Rough figures, taken from calculations and perturbed at random.

For reference, the approximate HSE06 E(Si site, interior of Si) − E(main interface site) for substitutional Te on Ge or Si sites at the Si0.75Ge0.25/Si(110) interface (1.19×10¹⁴ per cm²) (remark: the alloy is an ordered stand-in) is about -0.01 eV.
For the binding energy (isolated defects minus complex) for S_O^{0} + K_i^{-1} ⇌ (S_O-K_i)^{-1} for a substitutional S impurity at the O site complexed with K at an interstitial site in low quartz (silica) (remark: the host may rearrange around S_O–K_i(-1); the host may rearrange around K_i(-1)), the approximate r2SCAN value is about 0.82 eV.
When Sc on Hf's site next to Si on Hf's site in HfZrO4 (Pc, an ordered alloy) (remark: the host may rearrange around Sc_Hf–Si_Hf(+1)) is treated with approximate HSE06, the (0/+1) donor level below the conduction band is about 5.0 eV.
Density functional theory with approximate HSE06 + SOC puts the band offset VBM(GaAs0.125P0.875) − VBM(GaP) for the junction between GaAsP (87.5% P) and GaP, (001) orientation, at the in-plane lattice constant of GaP at about 0.16 eV.
In approximate r2SCAN (VASP, relaxed, k points: 4), the segregation energy ΔE_seg vs. bulk associated with the B-doped a-Y0.33Si0.67/Si contact (sample 4, dopant on Si site 1 in plane 1, with 4 Si neighbors) is 0.23 eV.
The value we adopt for the approximate PBE0 binding energy (isolated defects minus complex) for H_i^{-1} + H_i^{-1} ⇌ (H_i-H_i)^{-2} of interstitial H next to interstitial H in h-BN (P63/mmc) is about -1.12 eV.
As for interstitial Pt diffusion in anatase titanium dioxide (2+ charge state), the Em (3D) with approximate r2SCAN comes out at 1.9 eV.
